crystal	symmetry	theory	interband imaginary permittivity ε″ at 1.5 eV
CoPd4Ni	Pmmm	ML-DFT-r2SCAN	32.4
Sc2PtSn	P2_1/m	ML-DFT-r2SCAN	29.2
Sr12In10CuAg	P2/m	ML-DFT-r2SCAN	17.4
Sc2Al5Ga3	Ibam	ML-DFT-r2SCAN	38.5
Ti2NiAl	I4/mmm	ML-DFT-r2SCAN	21.3
Ti4Nb12AlB3Se3	Pm	ML-DFT-r2SCAN	31.2
ZrTi2SnN	P6322	ML-DFT-r2SCAN	21.8
Mo2Rh3Pt3	P-6m2	ML-DFT-r2SCAN	44.5
La8Ag	I4/mmm	ML-DFT-r2SCAN	34.3
Sr5Cu2Mg5	C2/m	ML-DFT-r2SCAN	10.6
Ba3Al4Pd2Au2	P-31m	ML-DFT-r2SCAN	18.0
CaInAg	P-62m	ML-DFT-r2SCAN	23.4